Estimates from a network trained on simulations for known or invented materials.

Zn10Cr3P3Rh5 (Immm); ML-r2SCAN; energy of formation -0.36 eV/atom
C6H4N2Se7 (P21); ML-r2SCAN+rVV10; mean electron mass 2.53 m_e
GaNbMn4B3C (P-3m1); ML-r2SCAN; predicted band gap 0.00 eV
Mg2ZnSi2 (P-1), (021) surface; ML-PBEsol; surface energy 0.77 J/m2
Al30Zn2CaC6N24 (Ima2); ML-r2SCAN; bulk modulus 192 GPa
Be(NO3)2 (R-3); ML-r2SCAN (remark: without LO-TO splitting); top optical phonon 1567 cm-1
AlHf2TaO8 (I-42m); ML-r2SCAN; static permittivity 29.2
amorphous Zr1O1.45N0.36 on Ge; ML-r2SCAN with hybrid band edges (remark: a learned potential made the glass; this method failed a lab check); electron barrier 1.60 eV
Fe2Zn3Sb (P63/mmc), (10-10)-oriented surface; ML-r2SCAN+rVV10; surface energy 0.98 J/m2
Gd2SeO6 (P212121), O interstitial; ML-r2SCAN with HSE06 band edges (remark: further charges may be stable); transition level above valence band (+1/0) 1.51 eV
TlRbSbCl5 (Cmcm); ML-r2SCAN; hole mass 1.48 m_e
amorphous niobium lanthanum oxide (Nb0.97La0.03O2.47); ML-r2SCAN+rVV10 (remark: a learned potential made the glass); density 4.21 g/cm³
P3121 GeO2(10-10) on I-42d AgInS2(103), fit 2; ML-r2SCAN+rVV10 with HSE06 band edges; valence offset (film less substrate) -2.79 eV
Al2KNaTe4 (I-4); ML-r2SCAN+rVV10; mean electron mass 0.39 m_e
CuNa3Si3 (P63/mmc); ML-r2SCAN+rVV10; plasma frequency 2.74 eV
1L-Sb2Te3/Bi(01-12); ML-r2SCAN+rVV10 with HSE06 band edges (remark: this method failed a lab check); electron barrier -0.15 eV
amorphous Y49Si41Mg6Sc4 oxide; an ML model of a learned potential; density 3.98 g/cm³
AlSb(110) covered by TiP; ML-r2SCAN; interface energy 1.33 J/m²
Ag3FeMo (C2/m); ML-r2SCAN; plasma frequency 3.79 eV
ZnBa2AsP (P21/m); ML-HSE06; electronic permittivity 8.4
AlCoB (P63mc); ML-PBEsol; shear modulus 86 GPa
1L-GaSe/As(01-12); ML-r2SCAN+rVV10 with HSE06 band edges (remark: this method failed a lab check); electron barrier 1.06 eV
OsCrPdO6 (P42nm); ML-HSE06; predicted band gap 0.96 eV
AlTa on an a-HfSiO4 substrate; ML-r2SCAN (remark: a learned potential made the glass; this method failed a lab check); effective work function 4.00 eV